Surrogate-model predictions

At the ML-estimated DFT-r2SCAN level, C-vacancy-assisted migration of C-site Bi in 4H-silicon carbide (P63mc) (charge state +1) shows a migration barrier of 5.67 eV. According to estimated DFT-HSE06, Sn on Ca's site next to a vacancy of F in CaF2 (Fm-3m) has an E_bind (positive means attraction) for E_F at midgap of -0.48 eV. At the surrogate DFT-HSE06 level, Ca on Ga's site next to a vacancy of Ga in β-Ga2O3 (C2/m) shows an E_bind (positive means attraction) for Ca(Ga)⁻ + Vac(Ga)⁰ ⇌ (Ca(Ga)–Vac(Ga))⁻ of 0.73 eV. According to surrogate DFT-HSE06, the Pt-Au pair (PtSi–AuSi) in diamond cubic silicon (Fd-3m) has an E_bind (positive means attraction) for E_F at midgap of 1.48 eV. At the ML-estimated DFT-HSE06 level, the Na-Ti pair (Na(i)–Ti(Hf)) in monoclinic hafnium oxide (P21/c) (remark: shallow levels aren't counted) shows a (2+/+) CTL above the VBM of 0.23 eV. At the ML-predicted DFT-HSE06 level, the Li-Nb pair (Li(i)–Nb(Mo)) in 2H-molybdenum disulfide shows an E_bind (positive means attraction) for Nb(Mo)⁻ + Li(i)⁺ ⇌ (Nb(Mo)–Li(i))⁰ of 0.37 eV. At the ML-DFT-HSE06 level, the O-Ge pair (OSi–GeSi) in low quartz (silica) shows an E_bind (positive means attraction) for E_F at the VBM of 0.15 eV. According to ML-predicted DFT-HSE06, the vacancy-Lu pair (VO–LuHf) in monoclinic HZO (Pc) (alloy with ordered site occupancy) (remark: shallow levels aren't counted) has a (+/0) CTL below the CBM of 1.65 eV.